A fitted model's guesses for real and hypothetical materials.

Calculations on ordered RbIn0.5Al0.5Sn2 [C2, No. 5] with ML-DFT (r2SCAN) yield an estimated energy gap of 0.65 eV.

Calculations on Er2SrTe4 [Pnma, No. 62] with ML-r2SCAN+rVV10 (remark: 4f levels left out) yield an estimated energy gap of 1.08 eV.

With ML-DFT (r2SCAN), we obtain for Al2Ni2Zn [P4/mbm, No. 127] an estimated energy gap of 0.00 eV.

With ML-DFT (r2SCAN), we obtain for Th5Ir4Cd [Pmmm] an estimated energy gap of 0.00 eV.

Calculations on Al5Sb3SnTe [P1, No. 1] with ML-DFT (r2SCAN) yield an estimated energy gap of 1.39 eV.

Calculations on C4Ir4Sr [P42/n, No. 86] with ML-DFT (r2SCAN) yield an estimated energy gap of 0.00 eV.

Calculations on LaSr7 [Fm-3m, No. 225] with ML-DFT (r2SCAN) yield an estimated energy gap of 0.00 eV.

Calculations on B5In3 [I4/mcm, No. 140] with ML-r2SCAN+rVV10 yield an estimated energy gap of 0.00 eV.

With ML-DFT (r2SCAN), we obtain for InRu6Ti5 [Immm, No. 71] an estimated energy gap of 0.00 eV.

Calculations on Gd2O6Te [P1, No. 1] with ML-DFT (r2SCAN) yield an estimated energy gap of 3.61 eV.

With ML-DFT (r2SCAN), we obtain for O5WZn2 [P21/m, No. 11] an estimated energy gap of 2.83 eV.

With ML-r2SCAN+rVV10, we obtain for Na3NpS6Sr2 [C2/m, No. 12] an estimated energy gap of 0.81 eV.

With ML-r2SCAN+rVV10, we obtain for BiF7Na4 [C2/m, No. 12] an estimated energy gap of 4.97 eV.

With ML-DFT (r2SCAN), we obtain for Sc4Nb4Zn [I4/mmm] an estimated energy gap of 0.00 eV.

With ML-DFT (r2SCAN), we obtain for CaGePt5 [P4/mmm, No. 123] an estimated energy gap of 0.00 eV.

With ML-DFT (PBEsol), we obtain for As11Ni7RuVZr11 [P-62m, No. 189] an estimated energy gap of 0.00 eV.